Predictions of a model fitted to DFT for real and hypothetical materials.

Formula  Symmetry  Functional  mh* [m_e]
Sc4K14O13  P2_1/c, no. 14  ML-r2SCAN+U  22.1
C16H15FO  P1, no. 1  ML-r2SCAN+rVV10  10.2
Cu2SrS2  I4_1/amd, no. 141  ML-r²SCAN  1.07
MgLaNaTeO6  P2_1/m, no. 11  ML-r²SCAN  3.3
Al2Ag2O3S  C2, no. 5  ML-r²SCAN  2.76
Ga7V2Cs7Ge7O33  Amm2, no. 38  ML-r²SCAN  14.6
Ge3H8N4O2S  P2_1/c, no. 14  ML-r2SCAN+rVV10  4.4
Nb3Li3Na7Cl17  Cmm2, no. 35  ML-r²SCAN  7.3